Estimated by a model fitted to DFT

3C-SiC, N_C–V_C complex with charge +3 | surrogate r2SCAN | migration barrier: 4.5 eV